| formula | symmetry | system | functional | remark | result |
|---|---|---|---|---|---|
| Gd$_2$Ge$_2$O$_7$ | R-3m, no. 166 | - | ML-HSE06 | - | crystal density 7.42 g/cm^3 |
| Ca3In9Ga2 | Immm | - | ML-r²SCAN | - | optical dielectric constant (real part, 633 nm) -12.4 |
| K$_3$InB$_2$S$_9$ | R3m, no. 160 | - | ML-r²SCAN | - | highest infrared-active longitudinal optical mode frequency 866 cm⁻¹ |
| Hf-Ga compound Hf$_4$Ga$_3$ | P6/mmm, no. 191 | - | ML-r²SCAN | - | solar absorptance of an opaque sample 42.5 % |
| Mg(NO$_3$)$_2$ | R-3, no. 148 | - | ML-r²SCAN | - | ∂E$_g$/∂p 4 meV/GPa |
| BaMoAsO$_6$ | P312, no. 149 | - | ML-r²SCAN+U and HSE06 | - | total IR intensity 7631 km/mol |
| YAuGa | P-6m2 | - | ML-r²SCAN | - | interband imaginary permittivity ε″ at 0.75 eV 21.5 |
| lanthanum iridium oxide La$_2$IrO$_6$ | P4$_2$/mnm, no. 136 | - | ML-r²SCAN | - | longitudinal sound velocity 5.23 km/s |
| CuAg$_2$AsS$_4$ | Immm, no. 71 | - | ML-r²SCAN | - | frequency of the most intense IR-active phonon 299 cm⁻¹ |
| KFeInF6 | C2/c | - | ML-r²SCAN+U | - | splitting between the top valence band and the next same-spin band 0.001 eV |
| Ca8Zn7Ga8Ag | P-4 | - | ML-r²SCAN | - | interband imaginary permittivity ε″ at 0.75 eV 39.3 |
| Pd-Ag-Al compound PdAgAl | Imma, no. 74 | - | ML-r²SCAN | - | largest principal plasma frequency 6.21 eV |
| cesium potassium magnesium bromide Cs$_3$K$_3$MgBr$_8$ | R-3m, no. 166 | - | ML-r²SCAN+rVV10 | - | hole effective mass m$_h$* in the (001) plane 6.8 m_e |
| bismuth lutetium indium oxide BiLuIn$_2$O$_6$ | R3, no. 146 | at 300 K | ML-r²SCAN | - | median mean free path (MFP) of heat-conducting phonons 68 nm |
| Cu$_2$BeSiSe$_4$ | I-42m, no. 121 | C in an interstitial position ($\mathrm{C_{i}}$) | ML-r²SCAN, against HSE06's band edges | - | deepest defect transition level, from the nearer of the VBM and CBM 0.59 eV |
| Gd$_2$O$_2$(CN$_2$) | P-3m1, no. 164 | - | ML-r²SCAN | - | predicted direct-gap volume deformation potential a$_V$ -2.81 eV |
| MgCrFeCoBi$_4$O$_{12}$ | P3m1, no. 156 | - | ML-r²SCAN+U and HSE06 | - | hydrostatic d coefficient magnitude 24.32 pC/N |
| magnesium cobalt oxide MgCo$_2$O$_2$ | Fddd, no. 70 | - | ML-r²SCAN | - | position of the reflectivity dip 511 nm |
| eulytite-type Bi$_4$Ge$_3$O$_{12}$ | - | - | ML-r²SCAN | - | predicted smallest direct gap including spin–orbit coupling (SOC) 3.86 eV |
| La-Ni-Ga-Al compound LaNi$_2$GaAl | R-3m, no. 166 | - | ML-r²SCAN | - | solar absorptance of an opaque sample 39.4 % |
| Ta$_3$Mo(AsO$_4$)$_6$ | R3, no. 146 | - | ML-r²SCAN+U | - | longitudinal sound velocity 4.56 km/s |
| La3CrS6 | Pnnm | - | ML-r²SCAN+rVV10 and r²SCAN | - | polaronic electron mass 0.61 m_e |
| barium zirconium chloride BaZrCl$_6$ | C2, no. 5 | - | ML-r²SCAN+U | - | Debye characteristic temperature from the first moment of the phonon spectrum 296 K |
| Ca$_3$La$_2$As$_5$Pt$_5$Se$_{10}$ | P2$_1$, no. 4 | - | ML-r²SCAN | - | spin-orbit-corrected cohesive energy E$_{coh}$ 4.31 eV atom⁻¹ |
| Sc$_2$Ru$_4$GeSi | Amm2, no. 38 | - | ML-r²SCAN | - | mean acoustic wave velocity 3.50 km/s |
| C$_2$PN$_3$Cl$_4$ | Cmcm, no. 63 | - | ML-r²SCAN+rVV10 | - | predicted smallest direct gap 3.86 eV |
| Ba2Pt2Ag | Cmmm | - | ML-r²SCAN | - | volume-normalized absorption cross section of a small nanosphere in water (400–700 nm) 16.1 μm²/μm³ |
| Ta$_4$V$_4$Ag$_4$Se$_{11}$S$_{11}$ | Cm, no. 8 | interstitial Ag ($\mathrm{Ag_{i}}$) | ML-HSE06 | further charges may be stable | (+/0) thermodynamic transition level below the conduction band edge 0.26 eV |
| lithium lead plutonium chloride Li$_2$PbPuCl$_8$ | C2/c, no. 15 | - | ML-r²SCAN+U+rVV10 shifted to the HSE06 gap | - | ideal solar conversion efficiency of a 0.5 micron thick PV cell without phonon-assisted absorption 16.4 % |
| silver strontium chromium chloride AgSr$_2$CrCl$_8$ | P2$_1$/c, no. 14 | - | ML-r²SCAN+U | - | splitting between the top valence band and the next same-spin band 0.003 eV |
| Ca$_{12}$P$_5$N$_2$ | C2/m, no. 12 | - | ML-r²SCAN | - | Debye temperature 353 K |
| Sc-Pt-Zn-In compound Sc$_3$Pt$_2$ZnIn$_3$ | P6/m, no. 175 | - | ML-r²SCAN | - | lowest plasmon energy 12.8 eV |